crystal	space group	method	largest spin moment within a sphere [μB]
uranium nitride (UN)	R-3m	ML-r²SCAN	1.43
AgMnI4	I-4	ML-r²SCAN+U	4.35
NiPF	P2/m	ML-r²SCAN	1.07
HfTiMnAs3	R-3m	ML-r²SCAN	3.63